Estimated by a model fitted to DFT

Calculations on interstitial C next to interstitial Li in monoclinic HfO2 (space group P21/c) with ML-predicted HSE06 hybrid DFT yield an E_bind (neutral pair from neutral constituents, positive = bound) of 2.52 eV. Calculations on a complex of Y incorporated on the In sublattice and an In vacancy in zinc-blende indium phosphide (space group F-43m) with surrogate HSE06 hybrid DFT yield an E_bind (neutral pair from neutral constituents, positive = bound) of 0.24 eV.